Surrogate-model predictions

the NbRh3(100)/ErMg(111) interface was studied in estimated r2SCAN+rVV10, where its ideal work of separation (W_sep) equals 3.99 J m-2.

Within estimated r2SCAN+rVV10, the Zr5Te4(110)/LiI(100) interface (remark: this method failed a lab check: work of separation) is found to have an ideal work of separation (W_sep) of 0.42 J m-2.